These calculated values have been blurred a little, so none is exact

{"formula": "m-HfO2", "case": "hydrogen atom at an interstitial site beside calcium in place of one hafnium atom", "xc": "approximate HSE06", "remark": "the host may rearrange around Ca_Hf–H_i(+1)", "+1/-1 thermodynamic level (from VBM) [eV]": 1.26}